# Surrogate-model predictions for possibly hypothetical materials (not calculations)

Q: What does ML-HSE06 give for MgAl3GeN5 in C222_1, No. 20?
A: The predicted bandgap energy is 4.58 eV.